Estimated by a model fitted to DFT

rutile SnO2 (space group P42/mnm), C on O's site next to S on O's site
functional: estimated DFT-HSE06
Eb ((C_O–S_O)⁺⁶ from C_O⁺⁴ + S_O⁺², energy released on pairing): 0.38 eV

wurtzite ZnO (space group P63mc), Ni on Zn's site next to Ni on Zn's site
functional: surrogate DFT-HSE06
Eb (neutral pair from neutral constituents, energy released on pairing): -0.03 eV

InGaZnO₄ (space group P2/m), potassium replacing indium complexed with hafnium replacing zinc, ordered alloy
functional: ML-DFT-HSE06
Eb (neutral pair from neutral constituents, energy released on pairing): 5.37 eV

MgO, indium replacing magnesium complexed with aluminum replacing magnesium
functional: ML-predicted DFT-HSE06
Eb ((Al_Mg–In_Mg)⁺² from Al_Mg⁺¹ + In_Mg⁺¹, energy released on pairing): -0.41 eV

4H-SiC (space group P6₃mc), native carbon interstitial complexed with tellurium replacing silicon
functional: estimated DFT-HSE06
Eb ((Te_Si–Cᵢ)⁺¹ from Te_Si⁺¹ + Cᵢ⁰, energy released on pairing): 1.17 eV

β-Si₃N₄ (space group P6₃/m), sodium replacing silicon complexed with magnesium replacing silicon
functional: ML-estimated DFT-HSE06
Eb (neutral pair from neutral constituents, energy released on pairing): 1.97 eV

zircon-type ZrSiO₄, yttrium replacing zirconium complexed with arsenic replacing zirconium
functional: ML-predicted DFT-HSE06
Eb ((As_Zr–Y_Zr)⁻⁴ from As_Zr⁻³ + Y_Zr⁻¹, energy released on pairing): -0.79 eV

zinc-blende GaP (space group F-43m), Al on Ga's site next to O on P's site
functional: ML-DFT-HSE06
Eb (EF at the VBM, energy released on pairing): 0.41 eV

GaSb, chromium interstitial defect complexed with zinc replacing gallium
functional: ML-predicted DFT-HSE06
Eb (EF at the VBM, energy released on pairing): 0.64 eV

AlN, native nitrogen interstitial complexed with niobium replacing aluminum
functional: estimated DFT-HSE06
Eb (neutral pair from neutral constituents, energy released on pairing): 3.07 eV

wurtzite GaN (space group P63mc), F on N's site next to Sn on Ga's site
functional: ML-estimated DFT-HSE06
Eb (EF at midgap, energy released on pairing): -1.06 eV

zinc-blende SiGe (space group F-43m), Be on Si's site next to P on Ge's site, an ordered alloy
functional: estimated DFT-HSE06
Eb (EF at the VBM, energy released on pairing): 1 eV

CuAu-I ordered In₀.₅Ga₀.₅As (space group P4̄m2), carbon interstitial defect complexed with silver replacing indium, ordered alloy
functional: estimated DFT-HSE06
Eb ((Ag_In–Cᵢ)⁺¹ from Ag_In⁻¹ + Cᵢ⁺², energy released on pairing): 1.28 eV

C (space group Fd-3m), B on C's site next to Si on C's site
functional: ML-estimated DFT-HSE06
Eb ((B_C–Si_C)⁺¹ from B_C⁻¹ + Si_C⁰ + 2 h⁺, energy released on pairing): 0.58 eV

quartz (SiO₂) (space group P3₂21), vanadium interstitial defect complexed with silver replacing silicon
functional: surrogate DFT-HSE06
Eb (neutral pair from neutral constituents, energy released on pairing): 8.02 eV

rutile TiO2 (space group P42/mnm), Lu on Ti's site next to Si on Ti's site
functional: ML-DFT-HSE06
Eb (neutral pair from neutral constituents, energy released on pairing): 0.28 eV

Si, zinc substitutional complexed with an oxygen substitutional
functional: estimated DFT-HSE06
Eb ((O_Si–Zn_Si)⁻¹ from O_Si⁰ + Zn_Si⁻¹, energy released on pairing): 2.27 eV

beta-Ga₂O₃, gallium vacancy complexed with arsenic replacing oxygen
functional: ML-DFT-HSE06
Eb ((As_O–V_Ga)⁰ from As_O⁺¹ + V_Ga⁻¹, energy released on pairing): 4.92 eV

HfZrO4 (space group Pc), Ag on Hf's site next to a vacancy of Hf, an ordered alloy
functional: ML-DFT-HSE06
Eb ((Ag_Hf–V_Hf)⁰ from Ag_Hf⁰ + V_Hf⁰, energy released on pairing): 1.22 eV

rutile GeO₂ (space group P4₂/mnm), potassium interstitial defect complexed with a cobalt interstitial defect
functional: surrogate DFT-HSE06
Eb ((Coᵢ–Kᵢ)⁺⁴ from Coᵢ⁺³ + Kᵢ⁺¹, energy released on pairing): -0.81 eV

alpha-Al₂O₃ (space group R3̄c), native oxygen interstitial complexed with lithium replacing aluminum
functional: ML-estimated DFT-HSE06
Eb ((Li_Al–Oᵢ)⁰ from Li_Al⁻¹ + Oᵢ⁺¹, energy released on pairing): 2.12 eV

m-HfO₂, selenium replacing oxygen complexed with calcium replacing hafnium
functional: estimated DFT-HSE06
Eb ((Ca_Hf–Se_O)⁺⁶ from Ca_Hf⁰ + Se_O⁺⁶, energy released on pairing): 2.15 eV

GaAs, titanium replacing gallium complexed with beryllium replacing gallium
functional: estimated DFT-HSE06
Eb (neutral pair from neutral constituents, energy released on pairing): 0.96 eV

ZnSe, nickel interstitial defect complexed with sodium replacing zinc
functional: ML-DFT-HSE06
Eb (EF at the VBM, energy released on pairing): 1.07 eV

c-BAs, fluorine interstitial defect complexed with nickel replacing boron
functional: ML-estimated DFT-HSE06
Eb ((Ni_B–Fᵢ)⁻² from Ni_B⁻¹ + Fᵢ⁻¹, energy released on pairing): -0.04 eV

monoclinic ZrO2 (space group P21/c), Cl on O's site next to Mo on Zr's site
functional: ML-DFT-HSE06
Eb ((Cl_O–Mo_Zr)⁻² from Cl_O⁻¹ + Mo_Zr⁻¹, energy released on pairing): 0.87 eV

hexagonal La₂O₃, fluorine interstitial defect complexed with nickel replacing lanthanum
functional: estimated DFT-HSE06
Eb ((Ni_La–Fᵢ)⁻³ from Ni_La⁻² + Fᵢ⁻¹, energy released on pairing): 0.18 eV

Si₂N₂O (space group Cmc2₁), scandium replacing silicon complexed with arsenic replacing silicon
functional: estimated DFT-HSE06
Eb ((As_Si–Sc_Si)⁻² from As_Si⁻¹ + Sc_Si⁻¹, energy released on pairing): -0.34 eV

2H-MoS2 (space group P63/mmc), Li on Mo's site next to Nb on Mo's site
functional: ML-predicted DFT-HSE06
Eb (neutral pair from neutral constituents, energy released on pairing): 0.4 eV

α-SnO, tantalum replacing tin complexed with gallium replacing tin
functional: ML-predicted DFT-HSE06
Eb ((Ga_Sn–Ta_Sn)⁰ from Ga_Sn⁻¹ + Ta_Sn⁺¹, energy released on pairing): 0.31 eV

h-BN (space group P63/mmc), I on N's site next to I on N's site
functional: surrogate DFT-HSE06
Eb (neutral pair from neutral constituents, energy released on pairing): 0.27 eV

bixbyite In₂O₃ (space group Ia3̄), sodium interstitial defect complexed with gallium replacing indium
functional: surrogate DFT-HSE06
Eb ((Ga_In–Naᵢ)⁺¹ from Ga_In⁰ + Naᵢ⁺¹, energy released on pairing): 0.23 eV